Machine-learning estimates, not calculations

wurtzite zinc oxide (#186), (Ba_{Zn}–F_{O}) defect complex
functional: ML-HSE06
binding energy (positive if they attract) (Ba_Zn(0) + F_O(+1) → Ba_Zn–F_O(+1)): 0.37 eV